# A fitted model's guesses for possibly hypothetical materials

ML-DFT (r2SCAN) run on B3NiV (131) surface [Cmcm, #63] finished: vacuum work function = 4.94 eV
ML-r²SCAN+rVV10 run on Ge0.36Ti0.27Ta0.27Zr0.1O2.135 glass (remark: a learned potential made the glass) finished: material density = 5.16 g/cc
ML-hybrid DFT (HSE06) run on Ga2O9Sc4 (0001) surface [P-3c1, #165], from the bulk band edges finished: ionization energy = 6.91 eV
ML-HSE06 on a learned potential's paths run on Ba2F2Mn2OS2 [I4/mmm, #139], F vacancy migration, ion charge: -1, path: the easiest finished: barrier height for migration = 0.52 eV
ML-DFT (r2SCAN) run on CuGaO2 [R-3m, #166], neutral V_O center, oxygen-rich environment finished: defect formation energy = 4.86 eV
ML-r²SCAN and PBEsol+U run on MgS4Tl2 [Pnma, #62] finished: electronic part of the relative permittivity (εel) = 7.79
ML-r²SCAN+rVV10 run on In0.78Hf0.14Si0.05Ga0.03O1.59 glass (remark: a learned potential made the glass) finished: elastic modulus = 110 GPa
ML-r²SCAN+rVV10 with HSE06 band edges run on Rb2Se(110)/CaGe2O5(100) stack finished: valence band offset Ev(film) − Ev(substrate) = 2.48 eV